Formula; Space group; Method; Predicted bandgap energy [eV]
MgTi5O11; No. 36; ML-HSE06 hybrid DFT; 4.2